| formula | symmetry | system | functional | remark | result |
|---|---|---|---|---|---|
| Tl2MgTi3O8 | P6_3/mmc | - | ML-DFT-r2SCAN | - | predicted band gap 2.13 eV |
| Sc2CuGe | P2_1/m | Cu and Ge on each other's sites, charge: 0 | ML-DFT-r2SCAN | - | energy to exchange two nearby atoms 0.54 eV |
| a-In0.71Mg0.16Al0.13O1.42 | - | - | ML-DFT-r2SCAN | a learned potential made the glass | static dielectric constant 14.4 |
| VBiIrCu | F-43m | - | ML-DFT-r2SCAN | - | plasma frequency 2.23 eV |
| a-Si0.72Ti0.14B0.08Al0.06O1.93 | - | - | ML-r²SCAN with HSE06's shift | a learned potential made the glass; this method failed a lab check | predicted Tauc gap 4.88 eV |
| a-Si0.67C0.25O0.08 (mass density 2.610 g cm⁻³) | - | - | ML-r²SCAN+rVV10 | a learned potential made the glass | formation energy -0.11 eV/atom |
| TiC6 | P6/mmm | C and Ti on each other's sites, charge: 0 | ML-DFT-r2SCAN | - | energy to exchange two nearby atoms 7.47 eV |
| Li4O | Pm-3m | (111) surface | ML-r²SCAN+rVV10 | - | surface energy 0.55 J/m² |